{"compound": "CdSSe (Se content 62.5%)/InGaAs (In content 25%) heterojunction, coherently strained to (001)-oriented InP", "method": "ML-HSE06 with spin–orbit coupling", "remark": "this method failed a lab check", "conduction band offset (In0.25Ga0.75As relative to CdS0.375Se0.625) [eV]": 0.07}
{"compound": "amorphous aluminum niobium boron potassium oxide (Nb/(Al+Nb+B+K) = 0.26, B/(Al+Nb+B+K) = 0.24, K/(Al+Nb+B+K) = 0.18)", "method": "ML-r2SCAN+rVV10", "remark": "a learned potential made the glass", "modulus of elasticity in tension [GPa]": 50.9}
{"compound": "In0.25Al0.4375Ga0.3125N/InGaN (In content 12.5%) heterojunction, coherently strained to (0001)-oriented GaN", "method": "ML-HSE06 with spin–orbit coupling", "remark": "this method failed a lab check", "valence band offset (In0.25Al0.4375Ga0.3125N relative to In0.125Ga0.875N) [eV]": -0.15}
{"compound": "amorphous HfLuZrON (24.1 at.% Hf, 5.9 at.% Lu, 4.9 at.% Zr, 61.9 at.% O and 3.3 at.% N)", "method": "ML-r2SCAN+rVV10", "remark": "a learned potential made the glass", "modulus of elasticity in tension [GPa]": 145}
{"compound": "CuZn (110)/corundum-structured Al2O3 (0001) interface", "method": "ML-r2SCAN+rVV10 with HSE06 band edges", "Φ_Bn [eV]": 5.04}
{"compound": "R-3m SnSb2Te4(0001) on F-43m GaSb(110)", "method": "ML-r2SCAN+rVV10", "remark": "this method failed a lab check", "W_sep [J m⁻²]": 0.27}
{"compound": "CuAu(101) on MgF2(110) (rutile structure)", "method": "ML-r2SCAN+rVV10 with HSE06 band edges", "Φ_Bn [eV]": 3.19}
{"compound": "monolayer ZrS2 on Ta(111)", "method": "ML-r2SCAN+rVV10", "unrelaxed work of adhesion [J m⁻²]": 2.98}
{"compound": "Ag2CdSiS4", "space_group": "Pmn21", "system": "interstitial Au", "method": "an ML model of the study of a defect (r2SCAN, against HSE06's band edges)", "remark": "further charges may be stable", "defect formation energy for a midgap Fermi level, minimized over the allowed atomic chemical potentials [eV]": 1.39}
{"compound": "BaSrPd2Co2", "space_group": "P4mm, No. 99", "method": "ML-r2SCAN meta-GGA", "shear modulus G [GPa]": 18.9}
{"compound": "PmPrCr2O6", "space_group": "Pmc21, No. 26", "method": "ML-r2SCAN+rVV10, without spin-orbit coupling, averaged at 300 K, over all directions", "mean hole effective mass m_h* [m_e]": 6.0}
{"compound": "Na3Lu4YAg2O10", "space_group": "P-3m1, No. 164", "method": "ML-r2SCAN meta-GGA", "directionally averaged lattice thermal conductivity κ_l at 300 K for a monoisotopic composition (Peierls–Boltzmann equation, r2SCAN) [W m⁻¹ K⁻¹]": 5.6}
{"compound": "Cd11Hg3S14", "space_group": "P3m1, No. 156", "system": "Li atom occupying a Cd lattice site, in the growth that favours it most", "method": "ML-r2SCAN+rVV10 with HSE06 band edges", "remark": "further charges may be stable", "defect formation energy E^f for a mid-gap Fermi level [eV]": 0.35}
{"compound": "Au2O3 (010) [Fdd2]/MgB7 (001) [Imma] stack", "method": "ML-r2SCAN+rVV10 with HSE06 band edges", "valence band offset (Au2O3 relative to MgB7) [eV]": -0.61}
{"compound": "Cs2PrSbSe4", "space_group": "P21/m, No. 11", "method": "ML-HSE06 hybrid DFT", "remark": "4f levels left out", "estimated VBM–CBM gap [eV]": 1.64}
{"compound": "Pt3Mo/a-Al2O3, with 4.5 O/nm² at the interface", "method": "ML-r2SCAN meta-GGA", "remark": "a learned potential made the glass", "unrelaxed W_sep [J m⁻²]": 2.17}
{"compound": "K2MgGeO4", "space_group": "Pca21, No. 29", "method": "ML-r2SCAN+rVV10", "estimated VBM–CBM gap [eV]": 4.38}
{"compound": "Mg3Cu2Be", "space_group": "Fd-3m, No. 227", "system": "(111) surface plane", "method": "ML-r2SCAN meta-GGA", "work function φ [eV]": 3.55}
{"compound": "Ca0.5Pb0.5SnO3/Ba0.5Pb0.5TiO3 heterojunction, coherently strained to (001)-oriented PbZr0.25Ge0.75O3", "method": "an ML model of a dielectric-dependent hybrid with spin–orbit coupling", "remark": "this method failed a lab check", "valence band offset (Ca0.5Pb0.5SnO3 relative to Ba0.5Pb0.5TiO3) [eV]": -0.18}
{"compound": "Ag2InBS4", "space_group": "I-4, No. 82", "system": "Si atom occupying a B lattice site", "method": "ML-HSE06 hybrid DFT", "remark": "further charges may be stable", "transition level ε(1+/0) measured from the VBM [eV]": 2.17}
{"compound": "CuAu (101)/Mo2C (101) interface", "method": "ML-r2SCAN+rVV10", "remark": "this method failed a lab check", "W_sep [J m⁻²]": 2.99}
{"compound": "Y8Ge3Te2Ir8", "space_group": "P-3m1, No. 164", "system": "paired Ir-on-Ge and Ge-on-Ir antisites, charge: 0", "method": "ML-r2SCAN meta-GGA", "defect formation energy E_form of a closely spaced antisite pair [eV]": 1.76}
{"compound": "R-3m CuAlO2(01-12) on Pm-3m BaSnO3(110)", "method": "ML-r2SCAN+rVV10 with HSE06 band edges", "valence band offset (CuAlO2 relative to BaSnO3) [eV]": 2.10}
{"compound": "Ag31As2Cu16O4(VO4)15", "space_group": "P1", "method": "ML-r2SCAN, without spin-orbit coupling, over all directions", "electron band mass [m_e]": 7.9}